{"compound": "Ag2 N1 Ti2", "space_group": "No. 166", "method": "ML-r²SCAN", "modulus of rigidity [GPa]": 59}
{"compound": "Mg2 O3 Sr1", "space_group": "No. 71", "method": "ML-r²SCAN", "electronic contribution to the dielectric constant": 3.26}
{"compound": "As5 K1 Sr7 Te9 Y6(10-3)", "space_group": "No. 11", "system": "from the bulk band edges", "method": "ML-HSE", "ionization energy [eV]": 4.22}
{"compound": "As1 S2", "space_group": "No. 14", "system": "temperature: 300", "method": "ML-r²SCAN+rVV10", "mean κ_lat at 300 K with no phonon–isotope scattering (r2SCAN phonon BTE) [W/(m K)]": 1.36}
{"compound": "CoAl(110) bonded to Mo-terminated Mo3Si(001)", "method": "ML-r²SCAN+rVV10", "remark": "this method failed a lab check", "reversible work per unit area to separate the interface into two free surfaces [J m⁻²]": 3.69}
{"compound": "Na2PtO2(001) (Immm)/K2Te(110) (Fm-3m) junction", "method": "ML-r²SCAN+rVV10", "remark": "this method failed a lab check", "work per unit area to separate the interface into two free surfaces [J m⁻²]": 0.45}
{"compound": "amorphous Mg64Ge28La8 oxynitride with 8% N", "method": "an ML model of a learned potential", "specific mass [g/cm³]": 3.72}
{"compound": "monolayer PtTe2 on TiSe2", "method": "ML-r²SCAN+rVV10", "energy per unit area to separate the interface into unrelaxed slabs [J m⁻²]": 0.30}
{"compound": "LaZnSbO", "space_group": "R-3m", "method": "ML-r²SCAN", "remark": "without LO-TO splitting", "maximum zone-center phonon frequency (no LO-TO splitting) [cm-1]": 378}
{"compound": "amorphous As51Al49 oxynitride with 36% N", "method": "an ML model of a learned potential", "specific mass [g/cm³]": 3.73}
{"compound": "Ca1 Cl6 Li1 Rb2", "space_group": "No. 87", "method": "ML-HSE", "estimated E_g [eV]": 0.00}
{"compound": "copper containing dissolved nitrogen at 700 kelvin", "method": "ML-r²SCAN", "grain boundary segregation free energy [eV]": -0.59}
{"compound": "MoSi2(001) (I4/mmm)/Ir3Si(001) (I4/mcm) junction", "method": "ML-r²SCAN+rVV10", "remark": "this method failed a lab check", "work per unit area to separate the interface into two free surfaces [J m⁻²]": 5.53}
{"compound": "amorphous Si-Al-O-N (cation ratio Si:Al = 95:5, N/(N+O) = 0.26)", "method": "an ML model of a learned potential", "specific mass [g/cm³]": 2.50}
{"compound": "Li2 Mg3 Np1 S6", "space_group": "No. 12", "method": "ML-r²SCAN+rVV10", "formation energy [eV per atom]": -1.71}
{"compound": "Co4 Cs1 Gd1 Ni3 O16 Os1", "space_group": "No. 5", "method": "ML-r²SCAN", "estimated E_g [eV]": 0.06}
{"compound": "Ag1 As1 Hg2 O4", "space_group": "No. 55", "method": "ML-revTPSS", "formation energy [eV per atom]": -0.72}
{"compound": "Sr6Cr2RuO12", "space_group": "P-1", "method": "ML-r²SCAN+U", "hole effective mass [m_e]": 3.8}
{"compound": "Ia-3 Lu2O3(110) on I-42d CuGaSe2(110)", "method": "ML-r²SCAN+rVV10", "remark": "this method failed a lab check", "work per unit area to separate the interface into two free surfaces [J m⁻²]": 1.16}
{"compound": "a-Al2O3 with an Au3Pd overlayer, with 7 O/nm² at the interface", "method": "ML-r²SCAN", "remark": "a learned potential made the glass", "work per unit area to separate the interface without relaxation [J m⁻²]": 2.08}
{"compound": "stack with a mixed oxide of lanthanum (50%) and titanium (50%) between amorphous SiO2 and amorphous HfO2", "method": "ML-r²SCAN", "remark": "a learned potential made the glass; this method failed a lab check; the HfO2 is largely crystalline", "threshold voltage shift ΔV_th [V]": -0.355}
{"compound": "BaCaOs2", "space_group": "P4/mmm", "method": "ML-r²SCAN", "bulk elastic modulus [GPa]": 43.5}
{"compound": "Cs8Ga12NiIr", "space_group": "I4mm", "system": "(100) surface", "method": "ML-r²SCAN", "work function [eV]": 2.13}
{"compound": "Bi0.5La0.5ScO3/SrHf0.25Zr0.75O3 interface, coherently strained to (001)-oriented SrTiO3", "method": "an ML model of a dielectric-dependent hybrid + SOC", "remark": "this method failed a lab check", "valence band offset (first layer relative to the second layer) [eV]": 1.36}